Machine-learning estimates, not calculations

With ML-predicted r²SCAN+rVV10, we obtain for P63/mmc Os(0001) on Pnma GeS(100) (remark: this method failed a lab check: work of separation) a work of separation of 1.72 J/m².
With ML-predicted r²SCAN+rVV10, we obtain for C2/m NbAs2(20-1) on P63/mmc Pm(0001) a work of separation of 2.91 J/m².
With ML-predicted r²SCAN+rVV10, we obtain for YPt3(100)/NdSb(100) a work of separation of 2.73 J/m².
Calculations on hexagonal Co(0001)/V(100) with ML-predicted r²SCAN+rVV10 yield a work of separation of 4.45 J/m².